melt-quenched amorphous SiO2-Y2O3-HfO2-SrO (molar ratio 54.2:13:18.1:14.7); ML-r2SCAN+rVV10 (remark: a learned potential made the glass); elastic modulus (E) 86 GPa
melt-quenched amorphous Al2O3-doped HfO2 (6.4 mol% Al2O3); ML-r2SCAN+rVV10 (remark: a learned potential made the glass); elastic modulus (E) 153 GPa